Ta8Mn (space group P42/mnm) was studied in ML-r2SCAN, where its lowest plasmon energy equals 24 eV.
Interstitial Cd in CdBeTe2 (space group Cm) (in the growth that favours it most) was studied in ML-r2SCAN+rVV10 with HSE06 band edges (remark: further charges may be stable), where its formation energy (charge 0, Fermi level at VBM) equals 2.6 eV.